{"compound": "amorphous Si48La46Y6 oxide", "method": "ML-r2SCAN+rVV10", "remark": "a learned potential made the glass", "formation energy relative to the pure elements [eV/atom]": -3.5}
{"compound": "amorphous Zn46Ti37W17 oxide", "method": "ML-r2SCAN+rVV10", "remark": "a learned potential made the glass", "formation energy relative to the pure elements [eV/atom]": -2.5}
{"compound": "amorphous Fe58Sc15P20C7 alloy", "method": "ML-r2SCAN meta-GGA", "remark": "a learned potential made the glass", "formation energy relative to the pure elements [eV/atom]": -0.3}
{"compound": "amorphous 60.7P2O5·26.2B2O3·13.1SiO2", "method": "ML-r2SCAN+rVV10", "remark": "a learned potential made the glass", "formation energy relative to the pure elements [eV/atom]": -2.4}
{"compound": "a-Si0.39Zr0.36Sr0.25O1.295N0.304", "method": "ML-r2SCAN+rVV10", "remark": "a learned potential made the glass", "formation energy relative to the pure elements [eV/atom]": -2.9}
{"compound": "amorphous 22In2O3·19.9Ga2O3·35.5SnO2·22.7ZnO", "method": "ML-r2SCAN+rVV10", "remark": "a learned potential made the glass", "formation energy relative to the pure elements [eV/atom]": -1.8}
{"compound": "a-Y0.53P0.47O0.826N0.763", "method": "ML-r2SCAN+rVV10", "remark": "a learned potential made the glass", "formation energy relative to the pure elements [eV/atom]": -2.4}
{"compound": "amorphous Mg35Se36S29", "method": "ML-r2SCAN+rVV10", "remark": "a learned potential made the glass", "formation energy relative to the pure elements [eV/atom]": -1.0}
{"compound": "amorphous Hf80Zr20 oxide", "method": "ML-r2SCAN+rVV10", "remark": "a learned potential made the glass", "formation energy relative to the pure elements [eV/atom]": -3.7}
{"compound": "amorphous 81.7ZrO2·13.6Al2O3·4.7Nb2O5", "method": "ML-r2SCAN+rVV10", "remark": "a learned potential made the glass", "formation energy relative to the pure elements [eV/atom]": -3.5}
{"compound": "amorphous 71.3Ta2O5·13.9Nb2O5·14.8ZrO2", "method": "ML-r2SCAN+rVV10", "remark": "a learned potential made the glass", "formation energy relative to the pure elements [eV/atom]": -3.0}
{"compound": "a-Ge23Te21Se4S52", "method": "ML-r2SCAN+rVV10", "remark": "a learned potential made the glass", "formation energy relative to the pure elements [eV/atom]": -0.2}